AlS in bilayer form by ML-r²SCAN+rVV10 (remark: this method failed a lab check) → work of separation 0.225 J/m²
TaRuTe$_4$ in bilayer form by ML-r²SCAN+rVV10 (remark: this method failed a lab check) → work of separation 0.365 J/m²
bilayer SrPS3 by ML-r²SCAN+rVV10 (remark: this method failed a lab check) → work of separation 0.230 J/m²
NbTe$_2$ in bilayer form by ML-r²SCAN+rVV10 (remark: this method failed a lab check) → work of separation 0.452 J/m²
PbS$_2$ in bilayer form by ML-r²SCAN+rVV10 (remark: this method failed a lab check) → work of separation 0.324 J/m²
In$_2$S in bilayer form by ML-r²SCAN+rVV10 (remark: this method failed a lab check) → work of separation 0.403 J/m²
bilayer TaOBr2 by ML-r²SCAN+rVV10 (remark: this method failed a lab check) → work of separation 0.234 J/m²
ZrBr in bilayer form by ML-r²SCAN+rVV10 (remark: this method failed a lab check) → work of separation 0.277 J/m²
Pb$_5$Se$_2$I$_6$ in bilayer form by ML-r²SCAN+rVV10 (remark: this method failed a lab check) → work of separation 0.219 J/m²
bilayer RuBr3 by ML-r²SCAN+rVV10 (remark: this method failed a lab check) → work of separation 0.230 J/m²
bilayer ZrTiTe4 by ML-r²SCAN+rVV10 (remark: this method failed a lab check) → work of separation 0.343 J/m²
(IO)$_2$SO$_4$ in bilayer form by ML-r²SCAN+rVV10 (remark: this method failed a lab check) → work of separation 0.266 J/m²
InAgTe$_3$ in bilayer form by ML-r²SCAN+rVV10 (remark: this method failed a lab check) → work of separation 0.342 J/m²
bilayer PbAs2Te2S2 by ML-r²SCAN+rVV10 (remark: this method failed a lab check) → work of separation 0.322 J/m²
TaTe$_3$ in bilayer form by ML-r²SCAN+rVV10 (remark: this method failed a lab check) → work of separation 0.404 J/m²
MnI$_2$ in bilayer form by ML-r²SCAN+rVV10 (remark: this method failed a lab check) → work of separation 0.198 J/m²
bilayer Be2Bi2S5 by ML-r²SCAN+rVV10 (remark: this method failed a lab check) → work of separation 0.345 J/m²
NbTcTe$_4$ in bilayer form by ML-r²SCAN+rVV10 (remark: this method failed a lab check) → work of separation 0.348 J/m²
MnS$_2$ in bilayer form by ML-r²SCAN+rVV10 (remark: this method failed a lab check) → work of separation 0.301 J/m²
CdBr$_2$ in bilayer form by ML-r²SCAN+rVV10 (remark: this method failed a lab check) → work of separation 0.185 J/m²
CaNiSe$_4$ in bilayer form by ML-r²SCAN+rVV10 (remark: this method failed a lab check) → work of separation 0.381 J/m²
WLi$_2$Te$_4$ in bilayer form by ML-r²SCAN+rVV10 (remark: this method failed a lab check) → work of separation 0.262 J/m²
LaCl$_2$ in bilayer form by ML-r²SCAN+rVV10 (remark: this method failed a lab check) → work of separation 0.211 J/m²
In$_2$Ge$_2$Se$_5$(SeH)$_4$ in bilayer form by ML-r²SCAN+rVV10 (remark: this method failed a lab check) → work of separation 0.265 J/m²